Properties predicted by machine learning for materials that may not exist

| crystal | space group | method | predicted bandgap energy [eV] |
|---|---|---|---|
| C7H6Br2N3P | P-1, #2 | ML-HSE06 | 4.00 |
| Li2SnMoO6 | R3, #146 | ML-HSE06 | 3.71 |